Estimates from a network trained on simulations for real and hypothetical materials (not calculations):

crystal & space group & method & elastic constant (C11) [GPa] \\
\hline
Sr$_{8}$Sc$_{3}$Al$_{2}$Ni$_{4}$Ru & F-43m & ML-DFT-r2SCAN & 62 \\